Estimates for ideal, clean interfaces

Q: What does ML-r2SCAN+rVV10 give for Fm-3m Ir(110) on F-43m ZnS(100) (remark: this method failed a lab check: work of separation)?
A: The work of separation is 2.3 J/m².